| Formula | Space group | Theory | Mean electron mass [electron masses] |
|---|---|---|---|
| Cs8Hf8TaV7O40 | Pna21, orthorhombic | ML-r2SCAN meta-GGA | 6.6 |
| C10H4Bi2O7N | P-1, triclinic | ML-r²SCAN+rVV10 | 4.2 |
| Ca2(SO3)(SO4) | P-1, triclinic | ML-r2SCAN meta-GGA | 2.59 |
| PuNbZn6O13 | Pna21, orthorhombic | ML-r²SCAN+U | 21.7 |
| BaGd2HfUO9 | P4mm, tetragonal | ML-r2SCAN meta-GGA | 19.8 |
| Hg2Pt3O8 | C2/m | ML-r2SCAN meta-GGA | 0.63 |
| Rb2Ta2(HP5O16)(PO4)2 | P21/m | ML-r2SCAN meta-GGA | 6.4 |
| Sr4ScHO5 | I-4 | ML-r2SCAN meta-GGA | 1.99 |
| La17TiSn6O36 | P1, triclinic | ML-r2SCAN meta-GGA | 4.8 |
| NaZnAsSe3 | P21/m, monoclinic | ML-r²SCAN+rVV10 | 0.29 |
| Na5Gd4Si4O16F | I-4, tetragonal | ML-r2SCAN meta-GGA | 4.1 |
| In14H18O2 | P-1 | ML-r²SCAN+rVV10 | 0.39 |
| KCdGeP2 | P-1, triclinic | ML-r²SCAN+rVV10 | 0.53 |
| CsAuZrTe3 | P21/m, monoclinic | ML-r²SCAN+rVV10 | 0.64 |
| protactinium tetrachloride | I41/amd, tetragonal | ML-r²SCAN+rVV10 | 13.8 |
| Ac(NO3)(OH)2 | P21, monoclinic | ML-r²SCAN+rVV10 | 10.1 |
| AgRb3Cd2Ge2 | Pm, monoclinic | ML-r2SCAN meta-GGA | 0.51 |
| BaZn(TeO3)2 | P63/mmc | ML-r2SCAN meta-GGA | 1.56 |
| Hg3S2Cl2 | I213 | ML-r²SCAN+rVV10 | 0.37 |
| Na2CoSe2 | Ibam, orthorhombic | ML-r2SCAN meta-GGA | 7.9 |
| BaMnFeSn2F11 | P212121, orthorhombic | ML-r²SCAN+U | 3.0 |
| CaC2Cl2 | C2/m, monoclinic | ML-r²SCAN+rVV10 | 0.93 |
| CaS3O10 | P21/c, monoclinic | ML-r2SCAN meta-GGA | 0.76 |
| InNd2FeSe6 | C2/m, monoclinic | ML-r²SCAN+U | 3.5 |
| TiNiSn | Imm2 | ML-r2SCAN meta-GGA | 1.17 |
| GeWO4 | P21/c, monoclinic | ML-r2SCAN meta-GGA | 1.24 |
| Ge8Te7Se | R3m | ML-r²SCAN+rVV10 | 0.218 |
| CsHg(BrO3)Cl2 | P63/mmc, hexagonal | ML-r2SCAN meta-GGA | 1.64 |
| CsHgNiCl6 | C2, monoclinic | ML-r²SCAN+U+rVV10 | 14.1 |
| barium borate | C2/c, monoclinic | ML-r²SCAN+rVV10 | 0.59 |
| Sc2AlP3 | Cmc21, orthorhombic | ML-r²SCAN+rVV10, without spin-orbit coupling, over all directions | 0.52 |
| Rb5InMo4O16 | C2/c | ML-r2SCAN meta-GGA | 10.0 |